Provenance: each value below was estimated by a machine-learned model emulating the named method, and none was calculated or measured. Some random noise has been added.

For the neutral-state binding energy for a complex of interstitial Ag and Te on the As sublattice at nearest-neighbour separation in BAs (F-43m), the ML-HSE06 value is -0.1 eV.
As for a vacancy left by a missing Se atom next to an extra W atom between lattice sites in WSe2 (P63/mmc), the defect-pair binding energy (all species neutral, positive for attraction) with ML-HSE06 comes out at 3.2 eV.
Note that the ML-HSE06 binding energy (energy released when two neutral defects form a neutral pair) for a complex of a single Hf interstitial and one Pd atom in place of a host Si atom at nearest-neighbour separation in SiGe (F-43m) is about 2.55 eV.
Turning to one Si atom in place of a host Te atom with the As_Te substitutional defect as its nearest neighbour in monolayer MoTe2 (remark: all defects neutral), the ML-HSE06 pairwise binding energy amounts to about 1.0 eV.
What does ML-r2SCAN+rVV10 give for the work of separation (relaxed separated slabs minus the joined interface, per unit area, with the impurity on its preferred side) of the Al(111)/TiSi-ended Ti5Si3(0001) (Mn5Si3 structure) interface after the addition of a sheet density of 4.2e14 N atoms per cm² (remark: this method has passed no lab check, and failed one on pairs that react)? 2.73 J/m2.
As for NiAl(110) on Co2Si-type Ni2Si(210) with Cl at 13.7 atoms per nm² where the two meet (remark: this method has passed no lab check, and failed one on pairs that react), the relaxed interfacial work of separation with ML-r2SCAN+rVV10 comes out at 1.34 J/m2.
Checked the ML-r2SCAN interfacial segregation energy for the H_i defect located at the SiGe(110)/AuGa boundary (remark: an idealized interface) and got -1.6 eV.
In the ML-r2SCAN description of lithium niobate-type LiNbO3(11-20) coated with Pt(111), with an amount of Cl equivalent to 0.42 ML at the boundary (remark: not checked against measurements), the interfacial work of separation (both surfaces relaxed, impurity retained by the one that binds it more strongly) is about 0.0 J/m2.
Modelling the Sn(100)/ZrN(001) (rock salt structure) stack with B at 3.8 atoms per nm² between the layers (remark: this method has passed no lab check, and failed one on pairs that react) with ML-r2SCAN+rVV10, one finds that the relaxed film-substrate work of separation is 1.8 J/m2.
With the ML-HSE06 functional, the pair binding strength (energy by which the neutral pair lies below its separate neutral constituents) for the nearest-neighbour configuration of Sc occupying one Si site and the Fe interstitial in silicon works out to about 2.0 eV.
The ML-HSE06 prediction for the defect-pair binding energy (all species neutral, positive for attraction) of an interstitial Ag atom captured by a monovacancy in germanium is about 2.9 eV.
When In2O3(110) (bixbyite structure) coated with Rh(001), with an amount of Cl equivalent to 0.58 ML at the boundary (remark: not checked against measurements) is treated with ML-r2SCAN, the interfacial work of separation is 0.1 J/m2.
For a system consisting of the first-neighbour pair formed by Ni at an interstitial site and Ni on the Si sublattice in silicon (remark: all defects neutral), the ML-HSE06 binding energy is 1.4 eV.
The ML-r2SCAN result for the relaxed adhesion energy (work per area to split the interface, minimized over which surface keeps the impurity) of Mo(110) in contact with LaAlO3(10-14) (rhombohedral perovskite structure) across an interface containing an amount of S equivalent to 3/4 ML (remark: not checked against measurements) is 0.18 J/m².
According to ML-r2SCAN, the relaxed work of separation (impurity left on the energetically preferred surface) for the RuAl(110)/NaCl(110) (rock salt structure) interface after the addition of 9.1 N atoms per square nanometre (remark: not checked against measurements) equals about 0.13 J/m².
ML-HSE06 predicts the binding energy (energy released when two neutral defects form a neutral pair) for the Ta_Ge substitutional defect directly beside one Ru atom in place of a host Ge atom in quartz-type GeO2 to be 3.5 eV.
